Estimates, from a fitted model

Columns: ML-estimated highest zone-center phonon frequency [cm-1]; ML-estimated volume per atom [Å³]; ML-estimated formation enthalpy [eV/atom]
Ag2CdSnTe4 184 32.6 -0.23
Mg6S5Cl2 373 19.03 -1.81
Zn2B2S3I4 1069 28.3 -0.56
Sr2Fe0.45Ni0.55TeO6 758 12.46 -2.28
Mo2WO9 1031 13.61 -2.00
Cs2BaV2O7 928 19.42 -2.65
CaIr0.43Pt0.57O3 674 11.34 -1.87
Ge3Sb5 226 27.7 -0.01
P63/mmc CoBN2 1311 8.41 -0.36
Bi2OSe2 386 23.9 -0.65
P63/mmc Ba3FeIr1.92Rh0.08O8.5 693 13.73 -2.07
CaSn(GeO3)3 916 13.37 -2.20
P6/mmm Si12Ni 443 16.46 -0.04
SmFeTe3 202 26.6 -0.88
Cs2NaMn(ON)6 1720 16.23 -0.76
CsH0.1Br0.9 228 40.3 -1.93
K2PtN2 1042 20.3 -0.20
LiGaPHO5 2204 9.46 -2.30
CsTeF5 566 19.71 -2.48
Pbam KSe 244 34.5 -1.09
TbRuS3 372 18.15 -1.38
SrTe6 155 34.7 -0.49
Pnma Tb0.75Nd0.25CrO3 713 11.27 -3.19
Al0.85Fe0.15Sb 323 25.4 -0.22